At the ML-r²SCAN level, a (111) slab of gallium vanadium sulfide GaVS4 (P2/c, No. 13) (from the bulk band edges) shows a VBM depth below vacuum of 6.18 eV.
At the ML-r²SCAN level, the calcium copper nickel oxide Ca2CuNiO4 (C2/m, No. 12) shows a CBM effective mass of 4.0 mₑ.
At the ML-r²SCAN level, Ta9Nb6Sn2Mo5W3 (Pm-3m, No. 221) shows a room-temperature resistivity of 19.4 μΩ cm.
At the ML model of a learned potential level, glassy Ge15Se59S26 shows a ρ_mass of 3.47 g/cm³.
According to ML-r²SCAN+rVV10, a film of Os(0001) on Nb2C(0001) (anti-CdI2 structure) (remark: this method failed a lab check) has a W_sep of 6.15 J m⁻².
According to ML-HSE06 + spin-orbit coupling, an InGaAs (In fraction 0.9375)/In0.1875Al0.8125As0.375Sb0.625 heterostructure, (110) orientation, at the in-plane lattice constant of GaSb (remark: this method failed a lab check) has an E_c(In0.1875Al0.8125As0.375Sb0.625) - E_c(In0.9375Ga0.0625As) of 1.36 eV.
According to ML-r²SCAN+rVV10, C16H34Cu2N8O2PtS4 (P-1) has a hole eff. mass of 11.4 mₑ.
At the ML-r²SCAN level, a neutral V(Al) center in Mn3Co4Al intermetallic (Fmmm, No. 69) (under aluminum-rich conditions) shows a defect formation energy of 3.33 eV.
At the ML-r²SCAN on a learned potential's paths level, Hf migration by the vacancy mechanism in HfNb3C3 (Pm-3m) (path: the easiest) shows a migration energy barrier of 4.10 eV.
According to ML-HSE06 + spin-orbit coupling, GaSb/AlAs0.6875Sb0.3125 on GaAs0.3125Sb0.6875(001) (remark: this method failed a lab check) has an E_v(GaSb) - E_v(AlAs0.6875Sb0.3125) of 0.87 eV.
According to ML-HSE06, Sn2GeMo3O12 (Pnma, No. 62) has a predicted band gap of 3.41 eV.
At the ML-r²SCAN level, the (1-10) surface of HgVO3 (P-1) shows a surface energy γ of 0.32 J m⁻².